Predictions of a model fitted to DFT for materials that may not exist (not calculations):

[ML-r2SCAN] hexagonal Ga3Mg3Pt2Au [P-62m, No. 189]: elastic constant C33 = 120 GPa
[ML-r2SCAN+rVV10] Na3VSe4 [P2/m]: elastic constant C33 = 40 GPa
[ML-r2SCAN] orthorhombic VPdNiIr [Pmmm, No. 47]: elastic constant C33 = 354 GPa
[ML-r2SCAN] hexagonal La2MnIr3 [P6_3/mmc, No. 194]: elastic constant C33 = 260 GPa
[ML-r2SCAN] Sr3In4Ge2 [C2/m]: elastic constant C33 = 74 GPa
[ML-r2SCAN] Zr3NiIr2Ga3 [P-62m]: elastic constant C33 = 212 GPa
[ML-r2SCAN+rVV10] triclinic S16H6F10N2 [P-1, No. 2]: elastic constant C33 = 16 GPa
[ML-r2SCAN] Hf6Al6IrPd4C [I-42m]: elastic constant C33 = 242 GPa
[ML-r2SCAN] LaMn2 [R-3m]: elastic constant C33 = 87 GPa
[ML-r2SCAN] tetragonal Sr2PtZn [P4/mmm, No. 123]: elastic constant C33 = 62 GPa
[ML-r2SCAN] monoclinic Ca4C2O5 [C2/m, No. 12]: elastic constant C33 = 149 GPa
[ML-r2SCAN] orthorhombic Zn3Ag4SnAu29 [Cmcm, No. 63]: elastic constant C33 = 164 GPa
[ML-r2SCAN] HfCuAu4Zn2 [R-3m]: elastic constant C33 = 190 GPa
[ML-r2SCAN] rhombohedral Li2Mg6Zn9Sn11 [R3m, No. 160]: elastic constant C33 = 96 GPa
[ML-r2SCAN] monoclinic Sr4Fe5Rh [C2/m, No. 12]: elastic constant C33 = 60 GPa
[ML-r2SCAN] tetragonal WPt6Gd [P4/mmm, No. 123]: elastic constant C33 = 313 GPa